Within ML-r²SCAN+rVV10, Na(110)/rutile-structured ZnF2(110) (remark: this method failed a lab check) is found to have a work of interfacial separation per unit area of 1.04 J/m2.
Within ML-r²SCAN+rVV10, CoAl(110)/rock salt-structured VC(110) (remark: this method failed a lab check) is found to have a work of interfacial separation per unit area of 4.29 J/m2.
Within ML-r²SCAN+rVV10, Sn(100) on MoSi-ended Mo5Si3(110) (W5Si3 structure) (remark: this method failed a lab check) is found to have a work of interfacial separation per unit area of 2.44 J/m2.
Within ML-r²SCAN+rVV10, RuAl(110)/berlinite-structured GaPO4(01−12) (remark: this method failed a lab check) is found to have a work of interfacial separation per unit area of 1.22 J/m2.
Within ML-r²SCAN+rVV10, Li(110) on Y2SiO5(−111) (X2 oxyorthosilicate structure) (remark: this method failed a lab check) is found to have a work of interfacial separation per unit area of 1.11 J/m2.
Within ML-r²SCAN+rVV10, Pb(111)/fluorite-structured CoSi2(110) (remark: this method failed a lab check) is found to have a work of interfacial separation per unit area of 1.57 J/m2.
CuPd(110) on MoSi-ended Mo3Si(001) (A15 structure) was studied in ML-r²SCAN+rVV10 (remark: this method failed a lab check), where its work of interfacial separation per unit area equals 3.83 J/m2.
Within ML-r²SCAN+rVV10, Ir(111)/MnP-structured NiSi(210) (remark: this method failed a lab check) is found to have a work of interfacial separation per unit area of 4.06 J/m2.
Within ML-r²SCAN+rVV10, TiAl(101)/CuAl2-structured Mo2B(101) (remark: this method failed a lab check) is found to have a work of interfacial separation per unit area of 4.42 J/m2.
Within ML-r²SCAN+rVV10, TiN(001)/Hf-terminated aluminium diboride-structured HfB2(0001) (remark: this method failed a lab check) is found to have a work of interfacial separation per unit area of 2.90 J/m2.
TiN(001) on SnO2(110) (rutile structure) was studied in ML-r²SCAN+rVV10 (remark: this method failed a lab check), where its work of interfacial separation per unit area equals 1.74 J/m2.
Sr(001)/rock salt-structured CaO(110) was studied in ML-r²SCAN+rVV10 (remark: this method failed a lab check), where its work of interfacial separation per unit area equals 1.19 J/m2.
Pb(001)/C-terminated antiperovskite-structured Ti3AlC(001) was studied in ML-r²SCAN+rVV10 (remark: this method failed a lab check), where its work of interfacial separation per unit area equals 1.43 J/m2.
Pt(111)/X1 oxyorthosilicate-structured La2SiO5(−101) was studied in ML-r²SCAN+rVV10 (remark: this method failed a lab check), where its work of interfacial separation per unit area equals 1.14 J/m2.
Within ML-r²SCAN+rVV10, Ni(001)/rock salt-structured TiN(001) (remark: this method failed a lab check) is found to have a work of interfacial separation per unit area of 2.90 J/m2.
Within ML-r²SCAN+rVV10, Ag(111)/aluminium diboride-structured YB2(10−11) (remark: this method failed a lab check) is found to have a work of interfacial separation per unit area of 2.05 J/m2.
Re(0001) on V-ended SrVO3(001) (cubic perovskite structure) was studied in ML-r²SCAN+rVV10 (remark: this method failed a lab check), where its work of interfacial separation per unit area equals 2.50 J/m2.
Within ML-r²SCAN+rVV10, Co(0001)/W-terminated CuAl2-structured W2B(001) (remark: this method failed a lab check) is found to have a work of interfacial separation per unit area of 5.37 J/m2.
Within ML-r²SCAN+rVV10, Pt3Sn(111)/N-terminated TaN(11−21) (ε-TaN type) (remark: this method failed a lab check) is found to have a work of interfacial separation per unit area of 2.67 J/m2.
Within ML-r²SCAN+rVV10, In(101)/N-terminated antiperovskite-structured Ti3AlN(111) (remark: this method failed a lab check) is found to have a work of interfacial separation per unit area of 1.68 J/m2.
In(101)/Si3N4(10−10) (α-silicon nitride type) was studied in ML-r²SCAN+rVV10 (remark: this method failed a lab check), where its work of interfacial separation per unit area equals 1.50 J/m2.
NiAl(110)/GeO2(110) (rutile type) was studied in ML-r²SCAN+rVV10 (remark: this method failed a lab check), where its work of interfacial separation per unit area equals 1.38 J/m2.
Within ML-r²SCAN+rVV10, Os(0001) on Al-ended LiAlO2(101) (γ-LiAlO2 structure) (remark: this method failed a lab check) is found to have a work of interfacial separation per unit area of 1.76 J/m2.
Sr(111) on AlF3(01−12) (rhombohedral trifluoride structure) was studied in ML-r²SCAN+rVV10 (remark: this method failed a lab check), where its work of interfacial separation per unit area equals 1.19 J/m2.